# Values estimated by a neural network for materials that may not exist (not first-principles results)

Ag2Al2TeS3 in C2
functional: ML-r2SCAN+rVV10 and r2SCAN
strongest infrared line: 429 cm-1

BaPbGe2O6 in Cmcm
functional: ML-DFT (r2SCAN)
strongest infrared line: 685 cm-1